Neural-network predictions for possibly hypothetical materials (not first-principles results):

We ran ML-r2SCAN on Sc₈Ta₆ZnIn₁₈Pd₃ (space group P6̄2m) and found that its E_form (SOC) is -0.34 eV per atom.

We ran ML-r2SCAN+rVV10 on Te₂Se₂SN₄O (space group Cm) and found that its E_form (SOC) is 0.08 eV per atom.